Estimates, from a fitted model

For each compound: ML-estimated total thermal conductivity [W/(m K)]; ML-estimated enthalpy of formation ΔH_f [eV/at.]; ML-estimated linear thermal expansion coefficient [10⁻⁶/K]; ML-estimated hardness [gigapascals]
Cd5Ga2Se8: 2.35, -0.71, 6.5, 1.6
ZrGe: 16.2, -0.92, 9.9, 8
chalcopyrite BeSnP2: 19.2, -0.27, 5.5, 8
LiSc0.99Ho0.01F4 (I41/a): 4.93, -3.93, 12.3, 2.9
DyCuBi2: 23.0, -0.53, 15.9, 1.5
Cu0.98Co0.02BrOCl2: 1.44, -0.42, 24.1, 1.6
Ca3P3Al: 2.54, -1.23, 12.7, 4.7
Ca1.004Mg0.982N0.0006Fe0.0104Mn0.003C2O6: 5.7, -2.38, 13.1, 3.8
Al0.85B0.15N: 10.1, -1.53, 4.7, 19
Tm3Ga5O12: 7.0, -2.95, 7.9, 14
Zn2Sn0.1Si0.9: 7.3, -0.04, 15.1, 5.5
Al2Sn2O7: 6.7, -2.57, 5.8, 14
Nb4.5792Ta0.1908Te4: 3.91, -0.45, 11.5, 3.9
BaSiAs2: 2.74, -0.77, 11.1, 4.5
ZnSi: 18.4, 0.01, 13.8, 5.2
MnLi0.57Ge3.43: 10.2, -0.12, 17.3, 5.1
HfTeS: 3.13, -1.37, 12.1, 1.7
monoclinic Ca21Hg4Bi18 (C2/m, no. 12): 1.43, -0.85, 18.7, 1.4
VGe6Bi9O28: 1.85, -1.66, 6.6, 5.0
Hg0.1Cd0.9Te: 1.60, -0.47, 4.9, 0.67
kesterite Cu2MgSnSe4: 2.78, -0.63, 8.8, 2.3
Sr2Sn2RuO6: 2.58, -2.25, 9.7, 9
CuBiSe0.9S0.1Cl2: 0.66, -0.69, 16.5, 0.9
RbTeAg: 1.03, -0.70, 27.0, 0.67